Surrogate-model predictions

zinc-blende AlSb(110)/rhombohedral TlBiS2(10-14) junction | ML-estimated r²SCAN+rVV10 | work of interfacial separation 0.82 J/m2
monoclinic Gd3BiO3(100)/orthorhombic InS(100) junction | ML-estimated r²SCAN+rVV10 | work of interfacial separation 1.25 J/m2
delafossite PtCoO2(01-12)/cubic KZnF3(110) junction | ML-estimated r²SCAN+rVV10 (remark: this method failed a lab check: work of separation) | work of interfacial separation 0.75 J/m2
orthorhombic ScSi(111)/cubic SrS(100) junction | ML-estimated r²SCAN+rVV10 (remark: this method failed a lab check: work of separation) | work of interfacial separation 0.8 J/m2
Cmce CoGe2(201) on I4/mmm NbGa3(001) | ML-estimated r²SCAN+rVV10 | work of interfacial separation 2.61 J/m2
rhombohedral Ge4As2Te7(0001)/SiO2(100) (P43212) junction | ML-estimated r²SCAN+rVV10 | work of interfacial separation 1.22 J/m2
bcc Li(110)/hexagonal Sr(10-11) junction | ML-estimated r²SCAN+rVV10 | work of interfacial separation 0.84 J/m2
trirutile Bi2MgO6(100)/monoclinic ScNbO4(010) junction | ML-estimated r²SCAN+rVV10 | work of interfacial separation 1 J/m2